Surrogate-model predictions

According to ML-HSE, a vacancy–O defect pair (Vac_Zn–O_In) in monoclinic InGaZnO4 (P2/m) (ordered alloy structure) has a binding energy (positive if they attract) (between neutral defects) of 2 eV.
At the estimated HSE level, a C–Be defect pair (C_i–Be_Al) in corundum (Al2O3) shows a binding energy (positive if they attract) (Be_Al(-1) + C_i(0) → Be_Al–C_i(-1)) of 0.83 eV.
According to estimated HSE, a Si–Ge defect pair (Si_Al–Ge_Al) in AlAs has a binding energy (positive if they attract) (Fermi level at the conduction band's bottom) of -0.14 eV.
At the estimated HSE level, Mg on Hf's site next to interstitial N in HfZrO4 (Pc) (an ordered alloy) shows a binding energy (positive if they attract) (Mg_Hf(-2) + N_i(+1) → Mg_Hf–N_i(-1)) of 0.97 eV.
According to ML-HSE, a Li–Br defect pair (Li_Al–Br_N) in AlN has a binding energy (positive if they attract) (between neutral defects) of 8.99 eV.
According to surrogate HSE, vanadium on the C site complexed with Al on the Si site in β-SiC has a binding energy (positive if they attract) (Al_Si(-1) + vanadium_C(+2) → Al_Si–vanadium_C(+1)) of 1.52 eV.
According to ML-HSE, a Fe–C defect pair (Fe_i–C_O) in rutile GeO2 (P42/mnm) has a binding energy (positive if they attract) (C_O(+4) + Fe_i(+2) → C_O–Fe_i(+6)) of -1.3 eV.
According to estimated HSE, a Mn–Ge defect pair (Mn_i–Ge_Si) in Si has a binding energy (positive if they attract) (Ge_Si(0) + Mn_i(+1) → Ge_Si–Mn_i(+1)) of 0.05 eV.
At the ML-estimated HSE level, a Co–Y defect pair (Co_i–Y_Si) in sinoite (Si2N2O) shows a binding energy (positive if they attract) (between neutral defects) of 4.84 eV.
At the estimated HSE level, a H–Be defect pair (H_i–Be_i) in GaN shows a binding energy (positive if they attract) (Be_i(+2) + H_i(+1) → Be_i–H_i(+3)) of -0.73 eV.
At the ML-HSE level, a Li–Li defect pair (Li_i–Li_i) in beta-Si3N4 shows a binding energy (positive if they attract) (Li_i(+1) + Li_i(+1) → Li_i–Li_i(+2)) of -0.52 eV.
At the ML-predicted HSE level, a W–Mo defect pair (W_In–Mo_In) in bixbyite In2O3 shows a binding energy (positive if they attract) (Mo_In(+1) + W_In(+3) → Mo_In–W_In(+4)) of -0.9 eV.
According to ML-predicted HSE, Mo on Hf's site next to interstitial H in HfSiO4 (I41/amd) has a binding energy (positive if they attract) (Mo_Hf(0) + H_i(+1) → Mo_Hf–H_i(+1)) of 0.23 eV.
According to surrogate HSE, Nb on Hf's site next to Zr on Hf's site in HfO2 (Pca21) has a binding energy (positive if they attract) (Nb_Hf(+1) + Zr_Hf(0) → Nb_Hf–Zr_Hf(+1)) of 0.01 eV.
According to estimated HSE, a Ti–In defect pair (Ti_Zr–In_Zr) in monoclinic ZrO2 (P21/c) has a binding energy (positive if they attract) (In_Zr(-1) + Ti_Zr(-1) → In_Zr–Ti_Zr(-2)) of -0.13 eV.
According to ML-estimated HSE, a Sb–Mg defect pair (Sb_In–Mg_In) in InP has a binding energy (positive if they attract) (Mg_In(-1) + Sb_In(+2) → Mg_In–Sb_In(+1)) of 0.58 eV.